Rough figures, taken from calculations and perturbed at random

compound	symmetry	system	functional	remark	result
alpha-quartz SiO2	-	Ge on Si's site next to interstitial O	approximate HSE06	-	ε(0/-1) above the valence band maximum 3.42 eV
Hf0.5Zr0.5O2 in hafnia's polar orthorhombic form, with Hf and Zr in alternate (001) planes	-	substitutional Ti on the Hf sublattice	approximate HSE06	-	(-1/-2) level measured from the valence band maximum 5.49 eV
HfO2	Pca21	N on the O site next to a Si atom occupying a Hf site	approximate HSE06	some electrons of N_O–Si_Hf(-2) may be the host's own; some electrons of N_O–Si_Hf(-3) may be the host's own	ε(-2/-3) referenced to the valence band edge 5.62 eV
α-Al2O3	R-3c	Ti_Al substitutional defect adjacent to the Ca_Al substitutional defect	approximate HSE06	-	transition level above valence band (+1/0) 0.41 eV